Estimated by a model fitted to DFT

Compound, Case, Method, Remark, (2+/1+) defect level below the bottom of the conduction band [eV]
baddeleyite-type HfO2, Si_{Hf}-Sc_{Hf}, ML-estimated HSE06 hybrid DFT, shallow levels aren't counted, 5.43